Output of a DFT surrogate for materials that may not exist (not calculations)

Crystal; Space group; Functional; c-axis electron effective mass [m₀]
Ba3KNpS6; #146; ML-r²SCAN+rVV10; 7.0
ordered CaTe0.5Se0.5; #123; ML-r²SCAN+rVV10; 0.41
Rb6Li9ScIn2S12; #1; ML-r²SCAN; 0.70
CaTeO4; I41/a; ML-r²SCAN; 0.57
CaAgSeF; P4/nmm; ML-r²SCAN; 0.34
Sr6N3H2Cl; #164; ML-r²SCAN; 1.44
Th3WN6; #36; ML-r²SCAN; 1.64
C9H10Br2N2O3; #2; ML-r²SCAN+rVV10; 4.5
AcMg2VP4; R3m; ML-r²SCAN; 1.91
K9Fe7Si15H41; #143; ML-r²SCAN; 3.3
LiTaF6; #5; ML-r²SCAN; 16.0
Tl2Si2Te5; C2/c; ML-r²SCAN+rVV10; 0.54
H6CdO4; P42/nmc; ML-r²SCAN; 0.49
KAlP2S7; #5; ML-r²SCAN; 2.04
RbSm2CuSe4; #63; ML-r²SCAN+rVV10; 2.46
CdHfCl6; #5; ML-r²SCAN+rVV10; 3.6
C4H10CdCl4F6N2; #15; ML-r²SCAN+rVV10; 0.80
Rb2PaF7; #15; ML-r²SCAN; 26.2
CoPdSbO6; #163; ML-r²SCAN+U; 7.9
Ta3ClBr7; #156; ML-r²SCAN+rVV10; 5.4
BaHfWO6; #62; ML-r²SCAN; 4.1
ordered Fr2K0.5Li0.5GaF6; #166; ML-r²SCAN; 0.45
Ag2O3; #167; ML-r²SCAN; 1.20
ZnSnO3; #148; ML-r²SCAN; 0.218
LiGa3P2Se2; P-4m2; ML-r²SCAN; 0.31
Ag2CaF8; #12; ML-r²SCAN+U; 1.32
C10H14N2O6W2; #14; ML-r²SCAN+rVV10; 4.5
RaCa2In6O12; #174; ML-r²SCAN; 0.281
ScSbSe3; #14; ML-r²SCAN+rVV10; 0.98
K2HCl; R-3m; ML-r²SCAN+rVV10; 0.67
Sc8AlBiSe2S13; #8; ML-r²SCAN; 1.04
Ba7Si2Se7S4; #2; ML-r²SCAN+rVV10; 0.88